Machine-learning estimates, not calculations

| crystal | system | theory | binding energy of the neutral pair [eV] |
|---|---|---|---|
| ferroelectric orthorhombic HfO2 | Fe_Hf-V_Hf complex | surrogate HSE06 | 0.57 |